# Neural-network predictions for real and hypothetical materials

With ML-DFT (r2SCAN), we obtain for the (210) surface of KNaMg2P2 (P4mm) a VBM depth below vacuum of 3.28 eV.
With ML-hybrid DFT (HSE06), we obtain for AlCr4CdAgSe9 (Pc) a predicted E_gap of 1.04 eV.
With ML-DFT (r2SCAN), we obtain for YAuAl4 (Cmcm) a room-temperature resistivity of 22.4 micro-ohm cm.
With ML-r2SCAN+rVV10, we obtain for non-crystalline ZrO2-Y2O3 (molar ratio 92.5:7.5) (remark: a learned potential made the glass) a formation energy of -3.70 eV per atom.
With ML-r2SCAN with HSE06 band edges, we obtain for Ni on Be's site in MgBeS2 (I-42d) (in the growth that favours it most) (remark: further charges may be stable) a defect formation enthalpy with the Fermi energy at midgap of 0.51 eV.
With ML-r2SCAN+rVV10, we obtain for Ag2Ba5 (C2/c) a shear modulus G of 6.2 GPa.
With ML-r2SCAN+rVV10, we obtain for the (010) surface of Sr2SSe (P21/c) a γ_surf of 0.69 J/m².
Calculations on CsAcSe2 (R-3m) with ML-r2SCAN+rVV10 yield a valence-band hole effective mass of 1.31 m_e.
With ML-r2SCAN+rVV10, we obtain for amorphous In25S57Te18 (remark: a learned potential made the glass) a Young's modulus of 29.2 GPa.
Calculations on non-crystalline SnO2-In2O3-SiO2 (molar ratio 53:20.5:26.5) with ML-DFT (r2SCAN) (remark: a learned potential made the glass) yield a static relative permittivity of 12.6.
With ML-DFT (r2SCAN), we obtain for the CaNiC2(151) surface (Amm2) a γ_surf of 1.34 J/m².
With ML-DFT (r2SCAN), we obtain for K3CaSr2F9 (P-3m1) a CBM effective mass of 0.56 m_e.
Calculations on ordered Zn0.125Hg0.875S (P-1) with ML-hybrid DFT (HSE06) yield a static dielectric constant κ of 18.6.
With ML-DFT (r2SCAN), we obtain for NbZn2P2N4 (R3m) a ħω_p of 2.47 eV.
Calculations on Ca8Mn9Si9C (Amm2) with ML-DFT (r2SCAN) yield a formation enthalpy of -0.42 eV per atom.
Calculations on the (10-14) surface of Cu2MnV3S8 (R-3m) with ML-r2SCAN+rVV10 yield a work function of 5.56 eV.
Calculations on Nb3N (Pnma) with ML-r2SCAN, quasi-harmonic to first order yield a direction-averaged linear expansion coefficient αL(300 K) computed with the r2SCAN functional of 5.6 ×10⁻⁶ K⁻¹.
With ML-DFT (r2SCAN), we obtain for Ni3Si2 (Fdd2) an incompressibility of 202 GPa.
With ML-DFT (r2SCAN), we obtain for the a-SiO2/Cr3Ru interface (remark: a learned potential made the glass; this method failed a lab check) a metal gate effective work function of 4.12 eV.
With ML-DFT (r2SCAN), we obtain for SrCa2Ho2Ge2 (Immm) a formation enthalpy of -0.54 eV per atom.
With ML-HSE06+SOC, we obtain for the In0.125Al0.875As0.125P0.875/GaAs1−xSbx (x = 0.4375) heterojunction, pseudomorphic on GaAs0.9375Sb0.0625(001) (remark: this method failed a lab check) a band offset CBM(GaAs0.5625Sb0.4375) − CBM(In0.125Al0.875As0.125P0.875) of 0.31 eV.
With ML-r2SCAN with HSE06's shift, we obtain for a-Si₀.₆₆Zr₀.₁₉Mg₀.₁₅O₁.₂₁₂N₀.₄₂₆ (remark: a learned potential made the glass; this method failed a lab check) a predicted optical gap E_opt from Tauc extrapolation of 4.26 eV.
Calculations on the Na_H + H_Na antisite pair in NaHAl2O4 (P-6m2) (charge: 0) with ML-DFT (r2SCAN) yield a formation energy of a pair of neighbouring anti-site defects of 1.93 eV.
With an ML model of a dielectric-dependent hybrid+SOC, we obtain for the β-(AlxGa1−x)2O3 (x = 0.75)/β-Al1.25In0.25Ga0.5O3 heterojunction, pseudomorphic on β-Al0.5Ga1.5O3(010) (remark: this method failed a lab check) a band offset VBM(β-Al1.5Ga0.5O3) − VBM(β-Al1.25In0.25Ga0.5O3) of 0.01 eV.
With ML-hybrid DFT (HSE06), we obtain for Cs2Mn22CuF54 (P21/m) a predicted E_gap of 1.73 eV.
Calculations on the ScNiSi/Cd2SeTe (110) interface with ML-DFT (r2SCAN) yield a γ_int of 0.19 J/m².
With ML-DFT (r2SCAN), we obtain for Sc on amorphous Al2O3 with 7 O/nm² between them (remark: a learned potential made the glass) a work of separation with slabs frozen at the interface geometry of 2.84 J/m².
Calculations on non-crystalline Mg0.64Sc0.22Y0.14O0.81N0.24 with ML-DFT (r2SCAN) (remark: a learned potential made the glass) yield a formation energy of -2.52 eV per atom.
Calculations on the InxGa1−xAs (x = 0.5625)/In0.3125Al0.6875As0.875P0.125 heterojunction, pseudomorphic on InP0.5625Sb0.4375(001) with ML-HSE06+SOC (remark: this method failed a lab check) yield a band offset VBM(In0.5625Ga0.4375As) − VBM(In0.3125Al0.6875As0.875P0.125) of 0.25 eV.
With ML-r2SCAN+rVV10, we obtain for Fm-3m Cu (100) on Fddd Sc2S3 (001) (remark: this method failed a lab check) a work of separation of 1.21 J/m².
Calculations on the AlAs1−xSbx (x = 0.0625)/Al0.625Ga0.375As0.5Sb0.5 heterojunction, pseudomorphic on InAs(001) with ML-HSE06+SOC (remark: this method failed a lab check) yield a band offset CBM(Al0.625Ga0.375As0.5Sb0.5) − CBM(AlAs0.9375Sb0.0625) of 0.34 eV.
Calculations on NaLi2Bi3O6 (P3m1) with ML-hybrid DFT (HSE06) yield an optical dielectric constant of 4.73.